Surrogate-model predictions

{"formula": "α-quartz GeO2", "sg": "P3121", "case": "C on Ge's site next to Ti on Ge's site", "xc": "ML-predicted HSE06", "energy released by the reaction C_Ge(0) + Ti_Ge(0) → C_Ge–Ti_Ge(0) [eV]": 0.22}
{"formula": "monoclinic ZrO2", "sg": "P21/c", "case": "Ta_Zr substitutional defect next to the Nb_Zr substitutional defect", "xc": "ML-predicted HSE06", "binding energy at E_F = the conduction band's bottom [eV]": 0.09}
{"formula": "θ-Al2O3", "case": "N_i interstitial beside B on the Al site", "xc": "surrogate HSE06", "association energy for B_Al(0) + N_i(+2) → B_Al–N_i(+2) [eV]": 1.38}
{"formula": "silicon", "case": "single Cr interstitial and an empty Si lattice site on neighbouring sites", "xc": "ML-estimated HSE06", "complex binding energy for total charge 0 [eV]": 2.44}
{"formula": "anatase (TiO2)", "case": "Cl at an interstitial site adjacent to a vacant Ti site", "xc": "ML-HSE06", "binding energy of the +1 complex [eV]": 1.37}
{"formula": "rutile SnO2", "case": "Te-on-O substitution directly beside Be on the Sn sublattice", "xc": "ML-HSE06", "binding energy for Be_Sn(+1) + Te_O(+4) → Be_Sn–Te_O(+5) [eV]": 5.12}
{"formula": "zinc-blende GaAs", "case": "As_Ga substitution next to a F_As substitution", "xc": "ML-HSE06", "binding energy (positive if they attract) (As_Ga(+1) + F_As(+1) → As_Ga–F_As(+2)) [eV]": 1.53}
{"formula": "alpha-quartz SiO2", "sg": "P3221", "case": "P-on-O substitution and a single O vacancy on neighbouring sites", "xc": "ML-predicted HSE06", "fixed-charge binding energy for P_O(0) + v_O(0) → P_O–v_O(0) [eV]": 1.14}
{"formula": "4H-SiC", "case": "complex of a B_Si substitution and platinum replacing a carbon atom", "xc": "surrogate HSE06", "neutral-state association energy [eV]": 3.34}
{"formula": "zinc-blende GaP", "case": "substitutional Nb on the Ga site in the first coordination shell of La substituting for Ga", "xc": "surrogate HSE06", "fixed-charge binding energy (q = +1) [eV]": 0.18}
{"formula": "zircon (ZrSiO4)", "case": "Al_Zr-Lu_Si pair", "xc": "ML-predicted HSE06", "binding energy of the neutral pair [eV]": 1.51}
{"formula": "β-Si3N4", "case": "Si substituting for N next to a Cr interstitial", "xc": "ML-predicted HSE06", "binding energy (positive if they attract) (Fermi level at mid-gap) [eV]": 1.68}
{"formula": "SiGe, ordered as zinc blende (the real alloy is random)", "case": "B on Si's site next to S on Si's site", "xc": "ML-HSE06", "binding energy (positive if they attract) (Fermi level at the conduction band's bottom) [eV]": 0.12}
{"formula": "wurtzite AlN", "case": "complex of yttrium substituting for aluminum and zinc replacing an aluminum atom", "xc": "ML-predicted HSE06", "energy lowering upon pairing, Y_Al(0) + Zn_Al(+1) → Y_Al–Zn_Al(+1) [eV]": 0.23}
{"formula": "beta-Ga2O3", "case": "1NN complex of a vacancy left by a missing Ga atom with a vacancy on the Ga sublattice", "xc": "ML-HSE06", "fixed-charge binding energy for v_Ga(-2) + v_Ga(-1) → v_Ga–v_Ga(-3) [eV]": 0.19}
{"formula": "bixbyite In2O3", "case": "aluminum substituting for indium paired with selenium replacing an oxygen atom", "xc": "ML-predicted HSE06", "binding energy (positive if they attract) (Fermi level at mid-gap) [eV]": 0.8}
{"formula": "polar orthorhombic HfO2", "case": "complex of La occupying one Hf site and the Lu-on-Hf substitution at nearest-neighbour separation", "xc": "ML-estimated HSE06", "association energy for La_Hf(+1) + Lu_Hf(0) → La_Hf–Lu_Hf(+1) [eV]": 0.79}
{"formula": "zinc-blende BAs", "case": "Re on B's site next to interstitial F", "xc": "ML-predicted HSE06", "binding energy (positive if they attract) (Re_B(+1) + F_i(-1) → Re_B–F_i(0)) [eV]": 1.06}
{"formula": "zinc-blende InP", "sg": "F-43m", "case": "V_In vacancy beside substitutional calcium on the indium sublattice", "xc": "ML-HSE06", "binding energy of the complex formed via Ca_In(-1) + v_In(-2) → Ca_In–v_In(-3) [eV]": -0.26}
{"formula": "hexagonal GaN", "case": "complex of a vacancy on the Ga site and a N interstitial", "xc": "estimated HSE06", "complex binding energy, v_Ga(0) + N_i(+1) → v_Ga–N_i(+1) [eV]": 3.89}
{"formula": "InGaZnO4", "sg": "P2/m", "case": "Y substituting for Zn beside Y substituting for Ga, an ordered alloy", "xc": "surrogate HSE06", "binding energy (positive if they attract) (Y_Ga(0) + Y_Zn(+1) → Y_Ga–Y_Zn(+1)) [eV]": 0.09}
{"formula": "orthorhombic Si2N2O", "case": "Te_N-Y_Si pair", "xc": "ML-estimated HSE06", "binding energy, neutral complex from neutral partners [eV]": 5.45}
{"formula": "zinc-blende ZnS", "sg": "F-43m", "case": "Na in place of one Zn atom paired with an extra, interstitial Na atom", "xc": "ML-HSE06", "binding energy (Fermi level at the valence band's top) [eV]": 0.66}
{"formula": "Cu2O", "sg": "Pn-3m", "case": "Ca on the Cu sublattice adjacent to a vacancy left by a missing O atom", "xc": "estimated HSE06", "equilibrium binding energy at mid-gap [eV]": 0.07}